Surrogate-model predictions

GaAs(111)A/Ag₂BaSnSe₄(010) stack by ML-r2SCAN+rVV10 → interface separation energy 1.05 J/m²
Co₂Si(101)/Rb₂HgO₂(110) stack by ML-r2SCAN+rVV10 (remark: this method failed a lab check: work of separation) → interface separation energy 1.28 J/m²
In(101)/Ba₃SnO(111) stack by ML-r2SCAN+rVV10 → interface separation energy 1.39 J/m²
Sr(0001)/CuAl₂(211) stack by ML-r2SCAN+rVV10 → interface separation energy 1.84 J/m²
IrO₂(110)/ThGe(100) stack by ML-r2SCAN+rVV10 → interface separation energy 3.5 J/m²
TaC(100)/W₅Si₃(100) stack by ML-r2SCAN+rVV10 → interface separation energy 2.02 J/m²
AlSb(110)/Rb₂CaH₄(001) stack by ML-r2SCAN+rVV10 → interface separation energy 0.3 J/m²
Nb₃Au(111)/Ba₂Bi₂O₅(100) stack by ML-r2SCAN+rVV10 (remark: this method failed a lab check: work of separation) → interface separation energy 1.91 J/m²